# Predictions of a model fitted to DFT for real and hypothetical materials (not calculations)

Rh(111) in contact with diamond-structured C(111) by ML-r2SCAN+rVV10 (remark: this method failed a lab check) -> Young–Dupré contact angle 91 degrees